Estimated by a model fitted to DFT

Within surrogate r2SCAN meta-GGA, migration of the hafnium interstitial in zinc-blende indium phosphide [#216] (+1 charge state) is found to have a migration barrier of 1.68 eV.

Sr on Be's site next to a vacancy of O in wurtzite BeO [P63mc] was studied in surrogate HSE06 hybrid DFT (remark: shallow levels aren't counted), where its (2+/+) CTL above the VBM equals 4.35 eV.

Within estimated HSE06 hybrid DFT, a missing carbon atom adjacent to silicon on the carbon site in 4H-silicon carbide (remark: shallow levels aren't counted) is found to have a (−/2−) CTL below the CBM of 0.4 eV.

Within ML-predicted r2SCAN meta-GGA, the lanthanum–vacancy pair moving on the titanium sublattice in C54 titanium disilicide [#70] is found to have a migration barrier of 4.14 eV.

A substitutional sodium impurity at the hafnium site adjacent to a substitutional lanthanum impurity at the hafnium site in polar orthorhombic hafnium oxide [#29] was studied in ML-predicted HSE06 hybrid DFT, where its complex binding energy for (La_Hf-Na_Hf)^- from La_Hf^- + Na_Hf^0 (positive means attraction) equals 0.64 eV.

A substitutional tin impurity at the silicon site adjacent to a substitutional hafnium impurity at the silicon site in β-silicon nitride was studied in estimated HSE06 hybrid DFT (remark: shallow levels aren't counted), where its (0/2−) CTL above the VBM equals 3.99 eV.

Within ML-predicted HSE06 hybrid DFT, B on In's site next to Nb on Ga's site in InGaZnO4 [P2/m] (an ordered alloy) is found to have a complex binding energy for (B_In-Nb_Ga)^2+ from B_In^0 + Nb_Ga^2+ (positive means attraction) of 0.36 eV.

C on O's site next to K on Si's site in ZrSiO4 [I41/amd] was studied in surrogate HSE06 hybrid DFT, where its complex binding energy for (C_O-K_Si)^2+ from C_O^3+ + K_Si^- (positive means attraction) equals 6.55 eV.

Within estimated HSE06 hybrid DFT, Ge on Hf's site next to a vacancy of O in HfZrO4 [Pc] (an ordered alloy) is found to have a complex binding energy for (Ge_Hf-v_O)^2- from Ge_Hf^2- + v_O^0 (positive means attraction) of 1.22 eV.

A substitutional nitrogen impurity at the sulfur site adjacent to a substitutional silver impurity at the tungsten site in 2H-tungsten disulfide was studied in surrogate HSE06 hybrid DFT, where its complex binding energy for neutral pair from neutral constituents (positive means attraction) equals 0.41 eV.

Within estimated HSE06 hybrid DFT, iron in an interstitial position adjacent to a substitutional zinc impurity at the gallium site in wurtzite gallium nitride [#186] (remark: shallow levels aren't counted) is found to have a (2+/+) CTL above the VBM of 0.43 eV.

Within estimated HSE06 hybrid DFT, manganese in an interstitial position adjacent to a substitutional germanium impurity at the boron site in cubic boron arsenide is found to have a complex binding energy for (Ge_B-Mn_i)^+ from Ge_B^+ + Mn_i^0 (positive means attraction) of -0.01 eV.

Within ML-predicted HSE06 hybrid DFT, Be on In's site next to Ga on In's site in bixbyite In2O3 [Ia-3] is found to have a complex binding energy for E_F at midgap (positive means attraction) of -0.01 eV.

A substitutional titanium impurity at the germanium site adjacent to a substitutional silicon impurity at the oxygen site in argutite (germanium dioxide) was studied in ML-predicted HSE06 hybrid DFT, where its complex binding energy for neutral pair from neutral constituents (positive means attraction) equals -0.04 eV.

Migration of the iron interstitial in wurtzite aluminum nitride [#186] (+1 charge state) was studied in ML-estimated r2SCAN meta-GGA, where its migration barrier equals 1.3 eV.

Within ML-estimated HSE06 hybrid DFT, Ba on Zn's site next to interstitial H in zinc-blende ZnS [F-43m] (remark: shallow levels aren't counted) is found to have a (+/−) CTL below the CBM of 1.1 eV.

Within ML-HSE06 hybrid DFT, C on Ca's site next to interstitial Ca in CaF2 [Fm-3m] (remark: shallow levels aren't counted) is found to have a (−/2−) CTL above the VBM of 7.55 eV.

Tungsten at a substitutional site adjacent to platinum at a substitutional site in diamond-cubic germanium [#227] was studied in ML-HSE06 hybrid DFT, where its complex binding energy for neutral pair from neutral constituents (positive means attraction) equals 1.42 eV.

Potassium in an interstitial position adjacent to oxygen at a substitutional site in cubic diamond (carbon) was studied in surrogate HSE06 hybrid DFT (remark: shallow levels aren't counted), where its (+/0) CTL above the VBM equals 2.34 eV.

Within ML-HSE06 hybrid DFT, cobalt in an interstitial position adjacent to a substitutional rhenium impurity at the molybdenum site in molybdenite (molybdenum disulfide) [#194] is found to have a complex binding energy for (Re_Mo-Co_i)^0 from Re_Mo^0 + Co_i^0 (positive means attraction) of 0.3 eV.

Copper in an interstitial position adjacent to tellurium at a substitutional site in diamond cubic silicon [#227] was studied in surrogate HSE06 hybrid DFT (remark: shallow levels aren't counted), where its (3+/2+) CTL above the VBM equals 0.15 eV.

Within ML-estimated HSE06 hybrid DFT, H migration by the interstitial mechanism in SrTiO3 [I4/mcm] (tetragonal, charge -1) is found to have a migration barrier of 0.92 eV.

Within ML-estimated HSE06 hybrid DFT, a substitutional sulfur impurity at the oxygen site adjacent to a substitutional magnesium impurity at the zirconium site in m-zirconia is found to have a complex binding energy for neutral pair from neutral constituents (positive means attraction) of 3.1 eV.

Within ML-estimated r2SCAN meta-GGA, migration of the silicon interstitial in zinc-blende gallium antimonide [#216] (-2 charge state) is found to have a migration barrier of 0.85 eV.